Output of a DFT surrogate for known or invented materials (not simulated directly)

Q: What does ML-r2SCAN give for Tl in Ti at 800 K?
A: The Gibbs energy of GB segregation is -0.3 eV.

Q: What does ML-r2SCAN give for Cr-doped Au at 600 K?
A: The Gibbs energy of GB segregation is -0.1 eV.

Task: estimate the ML-r2SCAN result for potassium in hexagonal close-packed cobalt at 600 K.
Answer: Gibbs energy of GB segregation -1.7 eV

Q: What does ML-r2SCAN give for Zr-doped Ni at 650 K?
A: The Gibbs energy of GB segregation is -1.1 eV.

Task: estimate the ML-r2SCAN result for Sn-doped Cu at 500 K.
Answer: Gibbs energy of GB segregation -0.6 eV

Q: What does ML-r2SCAN give for S in Cu at 750 K?
A: The Gibbs energy of GB segregation is -0.9 eV.

Q: What does ML-r2SCAN give for Y-doped Pt at 600 K?
A: The Gibbs energy of GB segregation is -0.7 eV.

Task: estimate the ML-r2SCAN result for Cr in W at 750 K.
Answer: Gibbs energy of GB segregation -0.6 eV

Q: What does ML-r2SCAN give for Ba-doped Co at 900 K?
A: The Gibbs energy of GB segregation is -2.2 eV.

Task: estimate the ML-r2SCAN result for Se-doped Co at 750 K.
Answer: Gibbs energy of GB segregation -0.8 eV

Task: estimate the ML-r2SCAN result for Re-doped Cu at 900 K.
Answer: Gibbs energy of GB segregation -0.3 eV

Q: What does ML-r2SCAN give for Au in Cu at 550 K?
A: The Gibbs energy of GB segregation is -0.3 eV.

Task: estimate the ML-r2SCAN result for Fe-doped Cu at 600 K.
Answer: Gibbs energy of GB segregation -0.1 eV

Q: What does ML-r2SCAN give for Na in Mo at 900 K?
A: The Gibbs energy of GB segregation is -1.1 eV.

Q: What does ML-r2SCAN give for Pd in Al at 550 K?
A: The Gibbs energy of GB segregation is -0.4 eV.

Task: estimate the ML-r2SCAN result for Ir-doped Mo at 750 K.
Answer: Gibbs energy of GB segregation -1.3 eV

Q: What does ML-r2SCAN give for Sb in Ir at 800 K?
A: The Gibbs energy of GB segregation is -1.0 eV.

Task: estimate the ML-r2SCAN result for Mn-doped Pd at 900 K.
Answer: Gibbs energy of GB segregation 0.0 eV

Q: What does ML-r2SCAN give for Mg-doped Ag at 900 K?
A: The Gibbs energy of GB segregation is -0.1 eV.

Task: estimate the ML-r2SCAN result for Co-doped Pt at 800 K.
Answer: Gibbs energy of GB segregation 0.0 eV

Q: What does ML-r2SCAN give for Ti in Pd at 800 K?
A: The Gibbs energy of GB segregation is 0.0 eV.

Task: estimate the ML-r2SCAN result for boron in hexagonal close-packed cobalt at 600 K.
Answer: Gibbs energy of GB segregation -1.3 eV

Task: estimate the ML-r2SCAN result for Ge in hcp Co at 900 K.
Answer: Gibbs energy of GB segregation -0.3 eV

Task: estimate the ML-r2SCAN result for Hg-doped Rh at 500 K.
Answer: Gibbs energy of GB segregation -0.7 eV